Neural-network predictions for known or invented materials

ML-r²SCAN+rVV10 with HSE06 band edges run on Pd(110)/monoclinic Al₂O₃(100) interface (remark: this method failed a lab check) finished: electron Schottky barrier = 2.87 eV
ML-r²SCAN+rVV10 with HSE06 band edges run on CoSi₂(111)/tetragonal GeO₂(100) interface (remark: this method failed a lab check) finished: electron Schottky barrier = -0.03 eV
ML-r²SCAN+rVV10 with HSE06 band edges run on Fm-3m ScS(100) on I-42d CuBS2(110) (remark: this method failed a lab check) finished: electron Schottky barrier = 0.97 eV
ML-r²SCAN+rVV10 with HSE06 band edges run on Au(111)/NaCl(100) interface (remark: this method failed a lab check) finished: electron Schottky barrier = 3.57 eV
ML-r²SCAN+rVV10 with HSE06 band edges run on Pm-3m LaB6(111) on Fd-3m La2Zr2O7(110) (remark: this method failed a lab check) finished: electron Schottky barrier = 1.56 eV
ML-r²SCAN+rVV10 with HSE06 band edges run on Pd₃B(001)/Ge₂ON₂(110) interface (remark: this method failed a lab check) finished: electron Schottky barrier = 1.88 eV
ML-r²SCAN+rVV10 with HSE06 band edges run on Ta₃B₂(100)/Ta₂O₅(100) interface (remark: this method failed a lab check) finished: electron Schottky barrier = 0.68 eV
ML-r²SCAN+rVV10 with HSE06 band edges run on ZrH₂(112)/ZnSe(110) interface, fit 2 (remark: this method failed a lab check) finished: electron Schottky barrier = 0.65 eV
ML-r²SCAN+rVV10 with HSE06 band edges run on P-3m1 Sc2C(0001) on R-3m Sr3P2O8(0001) (remark: this method failed a lab check) finished: electron Schottky barrier = 2.03 eV
ML-r²SCAN+rVV10 with HSE06 band edges run on Pm-3m CoAl(111) on P63/mmc Zr2N2S(0001) (remark: this method failed a lab check) finished: electron Schottky barrier = -0.02 eV
ML-r²SCAN+rVV10 with HSE06 band edges run on Pm-3m ScPd3(111) on P-3m1 Ba5Nb4O15(0001) (remark: this method failed a lab check) finished: electron Schottky barrier = 0.24 eV
ML-r²SCAN+rVV10 with HSE06 band edges run on hexagonal La(0001)/ZnGeO₃(0001) interface (remark: this method failed a lab check) finished: electron Schottky barrier = 0.04 eV